# Learned estimates of DFT results for possibly hypothetical materials (not calculations)

We ran ML-r2SCAN on K2LiAsO4 (space group Cmc21) and found that its elastic constant (C33) is 74 GPa.
When BaCeAu4Ge4 (space group P4/mmm) is calculated with ML-r2SCAN, the elastic constant (C33) is 119 GPa.
When Sc14TiMn3Se13 (space group C2/m) is calculated with ML-r2SCAN, the elastic constant (C33) is 134 GPa.
When Ba8La4Ti3Cu2Ir3 (space group P1) is calculated with ML-r2SCAN, the elastic constant (C33) is 36 GPa.